To the reader: each result here is what a machine-learned model estimates the named functional would give, not a calculation or measurement. Some random noise has been added.

Evaluating the binding energy (separated minus paired, all defects neutral) for a single Ag atom replacing Ge paired with the Ni interstitial at nearest-neighbour distance in SiGe, ordered as zinc blende (the real alloy is random) with ML-estimated HSE06 gives about 1.18 eV.
Turning to the nearest-neighbour configuration of the Cr-on-Ge substitution and Cd occupying one Ge site in Ge (Fd-3m), the ML-estimated HSE06 pair binding energy (energy of the isolated neutral defects minus that of the neutral pair) amounts to about 0.5 eV.
This section concerns the nearest-neighbour pair of Y occupying one Si site and one Fe atom in an interstitial position in SiGe (F-43m) (remark: all defects neutral), whose pairwise binding energy in ML-estimated HSE06 is 1.61 eV.
Evaluating the binding energy of the added interstitial for an interstitial O atom attached to a single Bi2V defect in Si (remark: all defects neutral) with ML-estimated HSE06 gives about 2.52 eV.
[ML-estimated HSE06] The neutral-pair binding energy for one Cu atom in an interstitial position and Zn occupying one Si site on neighbouring sites in SiGe, ordered as zinc blende (the real alloy is random) is 1.8 eV.
When the Fe-on-Si substitution and interstitial B side by side in SiGe (F-43m) is treated with ML-estimated HSE06, the complex binding energy (sum of the two neutral formation energies minus that of the neutral pair) is about 3.7 eV.
The ML-estimated HSE06 result for the defect binding energy (pair and separate parts all uncharged, positive means bound) of Si (Fd-3m) containing one Sc atom in an interstitial position and Zr at an interstitial site as nearest neighbours is 1.79 eV.
At the ML-estimated HSE06 level, the incremental binding energy (separate cluster and interstitial minus the combined complex, all neutral) for interstitial Cu attached to a vacant site bordered by three Sn in substitutional positions in germanium is about 2.19 eV.
ML-estimated HSE06 total vacancy-dopant binding energy for a vacant site bordered by two Ga and two Sn in substitutional positions in Si (remark: all defects neutral): about 4.77 eV.
Applied to a cluster of four Mg substituted next to a vacancy in silicon with one Al atom in an interstitial position attached, ML-estimated HSE06 gives the trap binding energy (last interstitial only, all species neutral, positive if trapped) as 3.6 eV.
ML-estimated HSE06 puts the neutral complex binding energy for an interstitial C atom and one Y atom in place of a host Ge atom on neighbouring sites in germanium at about 2.39 eV.
Our ML-estimated HSE06 estimate of the binding energy of the added interstitial for an interstitial Al atom added to a cluster of one Sb substituted next to a vacancy in Si (remark: all defects neutral) is 5.7 eV.
Based on ML-estimated HSE06, the capture energy (drop in energy on adding one neutral interstitial to the neutral cluster) for one Na atom in an interstitial position added to a cluster of four N substituted next to a vacancy in Ge (Fd-3m) is estimated at 3.35 eV.
ML-estimated HSE06 predicts the neutral-pair binding energy for the nearest-neighbour configuration of Zr substituting for Si and Te on the Si sublattice in silicon to be about 1.9 eV.
The ML-estimated HSE06 result for the interstitial-to-cluster binding energy of the defect in silicon made by adding an interstitial Pt atom to a vacancy whose nearest neighbours include four As (remark: all defects neutral) is about 1.79 eV.
The predicted incremental interstitial binding energy for the defect in Ge (Fd-3m) made by adding the O_i defect to the dopant-decorated vacancy Be4V (remark: all defects neutral), using ML-estimated HSE06, is 3.7 eV.
[ML-estimated HSE06] The complex binding energy (sum of the two neutral formation energies minus that of the neutral pair) for a substitutional W atom paired with the Bi-on-Ge substitution at nearest-neighbour distance in Ge (Fd-3m) is about 1.3 eV.
The ML-estimated HSE06 functional places the binding energy for a defect pair in silicon with C substituting for Si next to one Ru atom in an interstitial position (remark: all defects neutral) at about 0.66 eV.
